## C-ended WC(0001) with a RuAl(110) overlayer
ML-r²SCAN+rVV10 results
remark: this method failed a lab check
work of separation: 5.90 J/m²

## Ca3Sn2Se5 (C2, no. 5)
ML-r²SCAN+rVV10 results
shear modulus: 29.3 GPa

## Fe4AlC2 (Cmcm, no. 63)
ML-DFT (r2SCAN) results
phonon-limited resistivity at 300 K: 64 μΩ cm

## Pm-3m SrHg(100) on P-4m2 AlInAs2(100) [zincblende (110)]
ML-r²SCAN+rVV10 results
remark: this method failed a lab check
work of separation: 1.32 J/m²